# Machine-learning estimates for materials that may not exist (not first-principles results)

When Rh on Nb's site in Sr4RhNbO8 (Cmmm) is calculated with ML-HSE06 (remark: further charges may be stable), the trap level Et − Ev (1-/0) is 0.59 eV.

When Al(S) in silver aluminium sulfide (No. 115) is calculated with ML-r2SCAN with HSE06 band edges (remark: further charges may be stable), the trap level Et − Ev (1-/0) is 1.91 eV.

When V(K) in K6 S7 (No. 11) is calculated with ML-r2SCAN+rVV10 with HSE06 band edges (remark: further charges may be stable), the trap level Et − Ev (1-/0) is 0.94 eV.

We ran ML-DD-RSH-CAM on Mg(Fe) in Al1 Fe1 O3 (No. 155) (remark: further charges may be stable) and found that its trap level Et − Ev (1-/0) is 1.61 eV.

When As(Y) in Ag1 Se2 Y1 (No. 19) is calculated with ML-DD-RSH-CAM (remark: further charges may be stable), the trap level Et − Ev (1-/0) is 1.56 eV.

When Mg(Al) in Al2 As2 Ga2 O9 (No. 55) is calculated with ML-r2SCAN with HSE06 band edges (remark: further charges may be stable), the trap level Et − Ev (1-/0) is 1.35 eV.

We ran ML-r2SCAN with HSE06 band edges on V(Sr) in As2 Sr1 Zn2 (No. 62) (remark: further charges may be stable) and found that its trap level Et − Ev (1-/0) is 0.02 eV.

When Ti(Ta) in silver tantalate (No. 167) is calculated with ML-r2SCAN with HSE06 band edges (remark: further charges may be stable), the trap level Et − Ev (1-/0) is 0.59 eV.

When Te on K's site in KLuTe2 (R-3m) is calculated with ML-HSE06 (remark: further charges may be stable), the trap level Et − Ev (1-/0) is 1.01 eV.

We ran ML-r2SCAN with HSE06 band edges on Ga(N) in gallium nitride (No. 216) (remark: further charges may be stable) and found that its trap level Et − Ev (1-/0) is 2.64 eV.

We ran ML-r2SCAN with HSE06 band edges on Nb on Mo's site in Bi2Mo3O12 (P21/c) (remark: further charges may be stable) and found that its trap level Et − Ev (1-/0) is 0.67 eV.

We ran ML-r2SCAN with HSE06 band edges on Ga on Si's site in Be2Ga4Si5O18 (Cccm) (remark: further charges may be stable) and found that its trap level Et − Ev (1-/0) is 1.99 eV.

We ran ML-HSE06 on Se(Ga) in Cs1 Ga1 Se2 (No. 122) (remark: further charges may be stable) and found that its trap level Et − Ev (1-/0) is 1.30 eV.

We ran ML-DD-RSH-CAM on F(Se) in Ge1 S1 Se1 (No. 14) (remark: further charges may be stable) and found that its trap level Et − Ev (1-/0) is 1.83 eV.

We ran ML-r2SCAN with HSE06 band edges on S(Sn) in Cu2 Fe1 S4 Sn1 (No. 115) (remark: further charges may be stable) and found that its trap level Et − Ev (1-/0) is 0.82 eV.

When Mg on Ga's site in GaAlF6 (R32) is calculated with ML-DD-RSH-CAM (remark: further charges may be stable), the trap level Et − Ev (1-/0) is 4.34 eV.

We ran ML-HSE06 on Mg(Al) in ordered In0.2Al0.8Sb (No. 44) (remark: further charges may be stable) and found that its trap level Et − Ev (1-/0) is 0.03 eV.

When B on C's site in SiC (P63mc) is calculated with ML-HSE06 (remark: further charges may be stable), the trap level Et − Ev (1-/0) is 0.77 eV.

We ran ML-HSE06 on N(O) in magnesium metasilicate (No. 148) (remark: further charges may be stable) and found that its trap level Et − Ev (1-/0) is 3.23 eV.

When Pd(Y) in Ag1 Ba1 Te3 Y1 (No. 63) is calculated with ML-HSE06 (remark: further charges may be stable), the trap level Et − Ev (1-/0) is 0.06 eV.

When Co(N) in ordered In0.125Al0.875N (No. 8) is calculated with ML-HSE06 (remark: further charges may be stable), the trap level Et − Ev (1-/0) is 3.26 eV.

We ran ML-HSE06 on N(O) in Ga1 O3 Sc1 (No. 62) (remark: further charges may be stable) and found that its trap level Et − Ev (1-/0) is 2.11 eV.

When Li(Mg) in Mg1 N2 Zr1 (No. 141) is calculated with ML-r2SCAN with HSE06 band edges (remark: further charges may be stable), the trap level Et − Ev (1-/0) is 0.00 eV.

We ran ML-HSE06 on As(La) in As1 In2 La1 O10 Sn2 (No. 14) (remark: further charges may be stable) and found that its trap level Et − Ev (1-/0) is 2.87 eV.